Estimates for ideal, clean interfaces

* α-V$_3$S (101)/trirutile ZnSb$_2$O$_6$ (101): estimated r2SCAN+rVV10 (remark: this method failed a lab check: work of separation) interfacial work of separation 3.52 J/m2
* fcc Ag (111)/orthorhombic Cs$_2$P$_3$ (001): estimated r2SCAN+rVV10 (remark: this method failed a lab check: work of separation) interfacial work of separation 0.33 J/m2
* tetragonal InGaAs$_2$ (100) [zincblende (110)]/monoclinic ScTaO$_4$ (110): estimated r2SCAN+rVV10 interfacial work of separation 0.56 J/m2
* rhombohedral Ni$_3$S$_2$ (10$\bar{1}$1)/β′-TaRu (101): estimated r2SCAN+rVV10 interfacial work of separation 3.06 J/m2
* rhombohedral IrF$_3$ (01$\bar{1}$2)/β-TeO$_3$ (01$\bar{1}$2): estimated r2SCAN+rVV10 interfacial work of separation 2.9 J/m2
* P63/mmc Ti2AlC(0001) on P-4m2 AlGaAs2(100) [zincblende (110)]: estimated r2SCAN+rVV10 (remark: this method failed a lab check: work of separation) interfacial work of separation 3.03 J/m2
* Fd-3m LiGa(110) on P4/mmm FePd(101): estimated r2SCAN+rVV10 interfacial work of separation 2.54 J/m2
* R-3m PdCoO2(0001) on Pnma BiF3(101): estimated r2SCAN+rVV10 (remark: this method failed a lab check: work of separation) interfacial work of separation 1.34 J/m2
* cubic YP (100)/antifluorite Li$_2$O (111): estimated r2SCAN+rVV10 (remark: this method failed a lab check: work of separation) interfacial work of separation 0.48 J/m2
* Fm-3m Rh2P(110) on Fm-3m Tl2PtCl6(110): estimated r2SCAN+rVV10 (remark: this method failed a lab check: work of separation) interfacial work of separation 0.78 J/m2
* orthorhombic ZrSi (010)/scheelite-type SrZnF$_4$ (001): estimated r2SCAN+rVV10 (remark: this method failed a lab check: work of separation) interfacial work of separation 1.11 J/m2
* orthorhombic YF$_3$ (010)/monoclinic Ga$_2$Se$_3$ (010): estimated r2SCAN+rVV10 interfacial work of separation 0.33 J/m2
* Ga (010) bonded to MgCO$_3$ (10$\bar{1}$4): estimated r2SCAN+rVV10 (remark: this method failed a lab check: a work of adhesion's change between two substrates) interfacial work of separation 0.29 J/m2
* I4/m Ta4N5(100) on P42/ncm AuBr(001): estimated r2SCAN+rVV10 (remark: this method failed a lab check: work of separation) interfacial work of separation 1.49 J/m2
* Fm-3m Ag(111) on P3121 BaZnO2(0001): estimated r2SCAN+rVV10 (remark: this method failed a lab check: work of separation) interfacial work of separation 0.72 J/m2
* rhombohedral TlBiS$_2$ (0001)/cubic Li$_2$Te (111): estimated r2SCAN+rVV10 interfacial work of separation 0.24 J/m2
* P-4m2 CdZnTe2(100) [zincblende (110)] on Fd-3m Ge(110): estimated r2SCAN+rVV10 interfacial work of separation 0.97 J/m2
* F-43m LiAlSi(100) on P4mm BaTiO3(100): estimated r2SCAN+rVV10 interfacial work of separation 2.19 J/m2
* I4/mcm Ba3TiS5(001) on Fm-3m LaN(100): estimated r2SCAN+rVV10 interfacial work of separation 0.56 J/m2
* cubic ZrMo$_2$ (110)/hexagonal CdSe (11$\bar{2}$0): estimated r2SCAN+rVV10 (remark: this method failed a lab check: work of separation) interfacial work of separation 2.03 J/m2
* P-3m1 SrMg2Sb2(10-11) on Cmcm Ta3N5(001): estimated r2SCAN+rVV10 interfacial work of separation 1.23 J/m2
* Fm-3m TaC(100) on Cmcm TaB(111): estimated r2SCAN+rVV10 interfacial work of separation 3.14 J/m2
* Hf (0001) bonded to TiO2-ended BaTiO$_3$ (001): estimated r2SCAN+rVV10 (remark: this method failed a lab check: a work of adhesion's change between two substrates) interfacial work of separation 3.3 J/m2
* γ′-Cu$_3$Al (100)/monoclinic TaSb$_2$ (001): estimated r2SCAN+rVV10 interfacial work of separation 2.75 J/m2